formula & symmetry & theory & absorptive part ε_2 of the complex permittivity for 633 nm light \\
\hline
Sr2Co6TeP2Ir3 & C2/m & ML-r2SCAN & 20.1 \\